Si(111) with a MgCu₂ overlayer by ML-r²SCAN with HSE06 band edges (remark: this method failed a lab check) => E_F − E_v at the interface 0.59 eV
RhBi2 on Ga2AsP(001) by ML-r²SCAN with HSE06 band edges (remark: this method failed a lab check) => E_F − E_v at the interface 0.61 eV
Ga₂AsSb(001) with a Sc₂Sb overlayer by ML-r²SCAN with HSE06 band edges (remark: this method failed a lab check) => E_F − E_v at the interface 0.47 eV
InGaP₂(110) with an YIr₂ overlayer by ML-r²SCAN with HSE06 band edges (remark: this method failed a lab check) => E_F − E_v at the interface 1.00 eV
GaN(0001) with a LaRu₂ overlayer by ML-r²SCAN with HSE06 band edges (remark: this method failed a lab check) => E_F − E_v at the interface 2.65 eV
Zr3Cu4Si2 on Cd2SeTe(001) by ML-r²SCAN with HSE06 band edges (remark: this method failed a lab check) => E_F − E_v at the interface 1.08 eV
c-BN(001) with a NiSi₂ overlayer by ML-r²SCAN with HSE06 band edges (remark: this method failed a lab check) => E_F − E_v at the interface 2.97 eV
c-BN(110) with a ZrRh₃ overlayer by ML-r²SCAN with HSE06 band edges (remark: this method failed a lab check) => E_F − E_v at the interface 2.80 eV
α-Ga₂O₃(0001) with a V₃Sb overlayer by ML-r²SCAN with HSE06 band edges (remark: this method failed a lab check) => E_F − E_v at the interface 4.41 eV
Ru2P on AlSb(001) by ML-r²SCAN with HSE06 band edges (remark: this method failed a lab check) => E_F − E_v at the interface 0.57 eV
PdBi2 on SiGe(001) by ML-r²SCAN with HSE06 band edges (remark: this method failed a lab check) => E_F − E_v at the interface 0.26 eV
BAs(110) with a RhO₂ overlayer by ML-r²SCAN with HSE06 band edges (remark: this method failed a lab check) => E_F − E_v at the interface 0.27 eV